amorphous 97SiO₂-2BaO-1B₂O₃ (mol%) by ML-r2SCAN+rVV10 (remark: a learned potential made the glass) -> formation energy E_f -3.0 eV atom⁻¹
MgSi on an amorphous Al₂O₃ substrate by ML-DFT-r2SCAN (remark: a learned potential made the glass) -> unrelaxed W_sep 2.0 J m⁻²
orthorhombic InSbS₃(001)/rhombohedral AlF₃(112̄0) heterointerface, coincidence cell 2 by ML-r2SCAN+rVV10 with HSE06 band edges -> VBO (InSbS₃ relative to AlF₃) 6.0 eV
film of Nb₃Sb on InAlAs₂(001) by ML-DFT-r2SCAN -> interfacial energy σ 0.7 J m⁻²
amorphous Si₇Se₉₃ by ML-DFT-r2SCAN (remark: a learned potential made the glass) -> dielectric constant κ (static) 8
ZrSiSe/1L ZrS₂ contact by ML-r2SCAN+rVV10 -> unrelaxed work of adhesion 0.3 J m⁻²
YPt2 on InP(110) by ML-DFT-r2SCAN -> interfacial energy σ 0.3 J m⁻²
monoclinic Ba₃Cu₄Al₄ (Pc, No. 7) by ML-DFT-r2SCAN -> ω_p 2.4 eV
rhombohedral RbFeS₂ (R3̄m, No. 166), H at an interstitial site (Hᵢ), in the growth that favours it most by ML-r2SCAN+rVV10 with HSE06 band edges (remark: further charges may be stable) -> E_form (E_F at midgap) 1.4 eV
amorphous W₄₈B₅₂ by ML-DFT-r2SCAN (remark: a learned potential made the glass) -> mass density 14.2 g/cm³
monoclinic CaY₂HfSe₆ (C2, No. 5) by ML-DFT-r2SCAN -> electronic dielectric constant 6.6
film of Fe(110) on rhombohedral oxyfluoride-structured YOF(0001) by ML-r2SCAN+rVV10 (remark: this method failed a lab check) -> work of separation W_sep 0.6 J m⁻²
tetragonal Cs₄Sc₆BCl₁₃ (I4₁/amd, No. 141) by ML-DFT-HSE06 -> estimated bandgap energy 0.3 eV
Ta(110)/1L MoS₂ contact by ML-r2SCAN+rVV10 -> unrelaxed work of adhesion 2.4 J m⁻²
tetragonal Ca₂SnS₄ (I4̄2d, No. 122), at 300 K by ML-DFT-r2SCAN -> phonon thermal conductivity of the isotopically pure crystal 0.8 W/m·K
orthorhombic In₂RhZn(130) (Cmcm, No. 63) by ML-DFT-r2SCAN -> workfunction 4.2 eV